Machine-learning estimates for materials that may not exist (not simulated directly):

When Br12 Re1 Y7 (R3̄, No. 148) is calculated with ML-r2SCAN+rVV10, the mean electron mass is 4.4 m_e.
We ran ML-r²SCAN on SrCd2MoO6 (P21/c) and found that its mean electron mass is 1.16 m_e.
When Ge3 S2 Se1 (Pnma, No. 62) is calculated with ML-r2SCAN+rVV10, the mean electron mass is 0.38 m_e.
When Br7 K1 Na4 Sr1 (C222₁, No. 20) is calculated with ML-r2SCAN+rVV10, the mean electron mass is 0.36 m_e.
When Dy1 Mg1 O3 (P6₃cm, No. 185) is calculated with ML-r2SCAN+U, the mean electron mass is 1.33 m_e.
When I6 In2 Mn1 Sr1 (R3, No. 146) is calculated with ML-r2SCAN+U+rVV10, the mean electron mass is 1.52 m_e.
When As2 Fr2 O8 Th1 (P2₁/c, No. 14) is calculated with ML-r²SCAN, the mean electron mass is 0.47 m_e.
When Ca2BeCdTe4 (I-42m) is calculated with ML-r2SCAN, without spin-orbit coupling, over all directions, the mean electron mass is 0.43 m_e.
When Cu1 Mo2 O8 Y1 (P1, No. 1) is calculated with ML-r²SCAN, the mean electron mass is 2.30 m_e.
When ordered Tb₄Se₁.₅S₁.₅N₂ (I4̄, No. 82) is calculated with ML-r²SCAN, the mean electron mass is 1.00 m_e.
When Ag1 Cd1 F11 O5 Sc6 (P4̄2m, No. 111) is calculated with ML-r²SCAN, the mean electron mass is 0.88 m_e.
When Cr1 O3 (P4/nmm, No. 129) is calculated with ML-r²SCAN, the mean electron mass is 1.77 m_e.
When Cs1 Ir1 O8 S2 (C2/m, No. 12) is calculated with ML-r²SCAN, the mean electron mass is 1.95 m_e.
When C4 Li14 N16 O2 (P1̄, No. 2) is calculated with ML-r2SCAN+rVV10, the mean electron mass is 6.3 m_e.
When Br8 Fe1 Mn1 Na1 Rb2 (I4̄, No. 82) is calculated with ML-r2SCAN+U+rVV10, the mean electron mass is 17.9 m_e.
We ran ML-r²SCAN on Pb1 S2 (P2/m, No. 10) and found that its mean electron mass is 0.34 m_e.